| compound | theory | VBM of the film relative to the substrate [eV] |
|---|---|---|
| rhombohedral Ga7Te10 (01-12)/tetragonal SnO2 (110) heterointerface | ML-r²SCAN+rVV10 with HSE06 band edges | 2.9 |